Estimated by a model fitted to DFT

At the ML-predicted HSE06 level, a nearest-neighbor V_Ga–La_Ga pair in beta-gallia (C2/m) shows a binding energy (positive if they attract) (La_Ga(0) + v_Ga(-1) → La_Ga–v_Ga(-1)) of 1 eV.
According to surrogate HSE06, a nearest-neighbor O_i–Na_Hf pair in baddeleyite-type hafnium dioxide has a binding energy (positive if they attract) (Na_Hf(-1) + O_i(+1) → Na_Hf–O_i(0)) of 1.81 eV.
At the surrogate HSE06 level, a nearest-neighbor Cl_i–Sr_Al pair in wurtzite aluminum nitride (P63mc) shows a binding energy (positive if they attract) (Fermi level at the valence band's top) of 0.26 eV.
At the ML-predicted HSE06 level, a nearest-neighbor Mn_Zr–As_O pair in baddeleyite (zirconium oxide) shows a binding energy (positive if they attract) (between neutral defects) of 2.33 eV.